ML estimates for known or invented materials (not first-principles results).

formula  theory  density [g/cm^3]
glassy Si–Sc–O–N (26.7 at.% Si, 10.4 at.% Sc, 51 at.% O and 12 at.% N)  an ML model of a learned potential  2.76